| crystal | symmetry | system | functional | ionization energy [eV] |
|---|---|---|---|---|
| (10-11)-oriented K6Na3GaSb4 surface | P6_3/mmc, #194 | from the bulk band edges | ML-HSE06 | 2.94 |
| (010)-oriented Li5SbO5 surface | C2/m, #12 | from the bulk band edges | ML-r²SCAN | 5.93 |